Compound  Space group  Case  Method  Remark  Result
NiSb (10-10) [P6_3/mmc]/Mg3NF3 (100) [Pm-3m]  -  -  ML-r²SCAN+rVV10  this method failed a lab check  work of separation 0.48 J/m²
orthorhombic Cu3PtPd2  No. 63  -  ML-PBEsol  -  shear modulus 57 GPa
tetragonal Ta2AgInO7  No. 119  (001) surface  ML-r²SCAN  -  ionization energy 5.91 eV
C (110) [Fd-3m]/YAlO3 (100) [Pnma] stack  -  -  ML-r²SCAN+rVV10 with HSE06 band edges  -  valence offset (film less substrate) 2.48 eV
tetragonal ThMgLi2S4  No. 121  neutral S-site vacancy, μ_S at the S-rich limit  ML-r²SCAN+rVV10  -  formation energy 4.64 eV
orthorhombic RuSn2Mg10La9Ca  No. 70  -  ML-r²SCAN  -  estimated band gap 0.00 eV
Lu(SH)S  Cmc21  -  ML-r²SCAN+rVV10  -  estimated band gap 2.40 eV
monoclinic V3HfC6  No. 11  neutral C-site vacancy, μ_C at the C-rich limit  ML-r²SCAN  -  formation energy -0.31 eV
tetragonal GaCu2Pd2  No. 139  (001) surface  ML-r²SCAN  -  adsorption energy of NH3 by r2SCAN -0.61 eV
tetragonal MnCr2O4 (manganese chromite)  No. 88  (110) surface, from the bulk band edges  ML-r²SCAN+U  -  ionization energy 4.95 eV
tetragonal Sn12CeSr2KO16  No. 87  -  ML-r²SCAN  -  formation energy -1.77 eV per atom
largely disordered Al on amorphous ZrO2  -  -  ML-r²SCAN  a learned potential made the glass  unrelaxed work of separation 2.26 J/m²